Si$_{70}$NiAs$_6$Ir$_2$ (P2$_1$), 300 K
functional: ML-DFT (r2SCAN)
isotopically pure lattice thermal conductivity: 12 W/(m K)

Ca$_3$TaZn$_6$Si$_3$As$_3$O$_{13}$ (Pnma)
functional: ML-DFT (r2SCAN)
mean lattice thermal conductivity with one isotope of each element at 300 K by the Boltzmann equation in r2SCAN: 1.7 W/(m K)

ZnSn(SO4)2 (P1), temperature: 300
functional: ML-DFT (r2SCAN)
mean lattice thermal conductivity with one isotope of each element at 300 K by the Boltzmann equation in r2SCAN: 0.9 W/(m K)

NiAlO4 (I41md), at 300 K
functional: ML-r²SCAN+U
isotopically pure lattice thermal conductivity: 29 W/(m K)

CuAlTeS (Cc)
functional: ML-DFT (r2SCAN)
mean lattice thermal conductivity with one isotope of each element at 300 K by the Boltzmann equation in r2SCAN: 7 W/(m K)

Si$_5$Ge$_3$Te$_9$As$_4$ (P1), 300 K
functional: ML-r²SCAN+rVV10
isotopically pure lattice thermal conductivity: 2.0 W/(m K)

high-temperature La$_2$WO$_6$, 300 K
functional: ML-DFT (r2SCAN)
isotopically pure lattice thermal conductivity: 1.6 W/(m K)

ZnCd2S3 (Cmc21), at 300 K
functional: ML-DFT (r2SCAN)
isotopically pure lattice thermal conductivity: 9 W/(m K)

MgMnIn$_4$Se$_8$ (R3m), 300 K
functional: ML-r²SCAN+rVV10
isotopically pure lattice thermal conductivity: 3.0 W/(m K)

sodium metagermanate (Cmc2$_1$)
functional: ML-DFT (r2SCAN)
mean lattice thermal conductivity with one isotope of each element at 300 K by the Boltzmann equation in r2SCAN: 5 W/(m K)

CuGaSnS4 (I-4)
functional: ML-DFT (r2SCAN)
mean lattice thermal conductivity with one isotope of each element at 300 K by the Boltzmann equation in r2SCAN: 9 W/(m K)

MgHg$_2$ZnS$_4$ (I-42m), 300 K
functional: ML-r²SCAN+rVV10
isotopically pure lattice thermal conductivity: 1.2 W/(m K)

Cu$_2$MnSnSe$_2$S$_2$ (Fmm2)
functional: ML-DFT (r2SCAN)
mean lattice thermal conductivity with one isotope of each element at 300 K by the Boltzmann equation in r2SCAN: 5 W/(m K)

Rb2TiO2S (Cmcm), temperature: 300
functional: ML-r²SCAN+rVV10
mean lattice thermal conductivity with one isotope of each element at 300 K by the Boltzmann equation in r2SCAN: 2.3 W/(m K)

LiScTiO$_4$ (P4/nmm), 300 K
functional: ML-DFT (r2SCAN)
isotopically pure lattice thermal conductivity: 7 W/(m K)

GaSe(SeH) (Pnma)
functional: ML-DFT (r2SCAN)
mean lattice thermal conductivity with one isotope of each element at 300 K by the Boltzmann equation in r2SCAN: 2.8 W/(m K)

Sc$_2$Te$_2$Se (P3$_1$12), 300 K
functional: ML-r²SCAN+rVV10
isotopically pure lattice thermal conductivity: 3.0 W/(m K)

SrSnSiO5 (C2/c), temperature: 300
functional: ML-DFT (r2SCAN)
mean lattice thermal conductivity with one isotope of each element at 300 K by the Boltzmann equation in r2SCAN: 3 W/(m K)

Sr$_3$Ge$_2$O$_7$ (I4/mmm), 300 K
functional: ML-DFT (r2SCAN)
isotopically pure lattice thermal conductivity: 8 W/(m K)

Rb$_2$CrGePbO$_8$ (P1), temperature: 300
functional: ML-DFT (r2SCAN)
mean lattice thermal conductivity with one isotope of each element at 300 K by the Boltzmann equation in r2SCAN: 0.6 W/(m K)

BaSr4O5 (R-3m), temperature: 300
functional: ML-DFT (r2SCAN)
mean lattice thermal conductivity with one isotope of each element at 300 K by the Boltzmann equation in r2SCAN: 4 W/(m K)

Sr$_5$Hf$_2$W$_2$O$_{15}$ (P-3m1), temperature: 300
functional: ML-DFT (r2SCAN)
mean lattice thermal conductivity with one isotope of each element at 300 K by the Boltzmann equation in r2SCAN: 2.4 W/(m K)

calcium gallogermanate (C2)
functional: ML-DFT (r2SCAN)
mean lattice thermal conductivity with one isotope of each element at 300 K by the Boltzmann equation in r2SCAN: 1.4 W/(m K)

trirutile lithium hexafluorogermanate, 300 K
functional: ML-DFT (r2SCAN)
isotopically pure lattice thermal conductivity: 4 W/(m K)

K$_2$MgS$_2$ (I4/mmm), 300 K
functional: ML-r²SCAN+rVV10
isotopically pure lattice thermal conductivity: 2.3 W/(m K)

BaBi$_2$O$_6$ (P-31m), 300 K
functional: ML-DFT (r2SCAN)
isotopically pure lattice thermal conductivity: 4 W/(m K)

Rb$_2$SrPb$_2$UO$_9$ (P-3c1), temperature: 300
functional: ML-DFT (r2SCAN)
mean lattice thermal conductivity with one isotope of each element at 300 K by the Boltzmann equation in r2SCAN: 2.9 W/(m K)

PaTaO5 (Pbcm), temperature: 300
functional: ML-DFT (r2SCAN)
mean lattice thermal conductivity with one isotope of each element at 300 K by the Boltzmann equation in r2SCAN: 6 W/(m K)

BAlO$_3$ (R3c), temperature: 300
functional: ML-DFT (r2SCAN)
mean lattice thermal conductivity with one isotope of each element at 300 K by the Boltzmann equation in r2SCAN: 35 W/(m K)

La$_2$CoSnO$_6$ (C2/m), 300 K
functional: ML-r²SCAN+U
isotopically pure lattice thermal conductivity: 4 W/(m K)

SrAuScTe$_3$ (Pnma)
functional: ML-r²SCAN+rVV10
mean lattice thermal conductivity with one isotope of each element at 300 K by the Boltzmann equation in r2SCAN: 0.7 W/(m K)

phenacite (beryllium orthosilicate), temperature: 300
functional: ML-DFT (r2SCAN)
mean lattice thermal conductivity with one isotope of each element at 300 K by the Boltzmann equation in r2SCAN: 65 W/(m K)